Estimates, from a fitted model

Columns: ML-estimated volume per atom [Å³]; ML-estimated thermal conductivity [W/m·K]
Pt0.4Co0.6Ge, 14.4 10.0
AuBrCdSe2, 26 0.67
B2Cd [No. 59], 10.6 55
Ti0.94Si0.06F2, 11.9 3.16
C7Cs2F6O15Sr3, 14.3 0.91
C12Mn8Nd21Sn7, 22 1.81
CePdSn2, 24 13.9
KPrPbSe4, 30 0.74
Pd0.56Cu0.44, 13.5 100
FeGeTi, 14.1 5.5
Ba4Nd4PtS15Zn3, 24 0.93
F8Li3Nb, 10.7 1.94
Cl4PdSr, 26 1.24
PrTl5Ni2N12O24, 13.6 1.16
LiTc12Br25, 28 1.47
F4Ge3O2S2, 18.1 1.77